Machine-learning estimates, not calculations

ML-estimated HSE06 gives Co migration by the interstitial mechanism in SiC [P63mc] (4H, charge +2) an activation energy for migration of 2.44 eV.
estimated HSE06 gives one Mg atom in place of a host Si atom in the first coordination shell of a single S atom replacing N in sinoite (Si2N2O) a binding energy (positive if they attract) (Fermi level at the conduction band's bottom) of -0.5 eV.
ML-estimated HSE06 predicts that the Cu_Si-Ni_i pair in zinc-blende SiGe [F-43m] (an ordered alloy) has a charge-neutral pair binding energy of 0.78 eV.
ML-estimated HSE06 gives silicon substituting for aluminum next to an extra, interstitial nitrogen atom in alpha-Al2O3 [R-3c] a binding energy (positive if they attract) (between neutral defects) of 4.85 eV.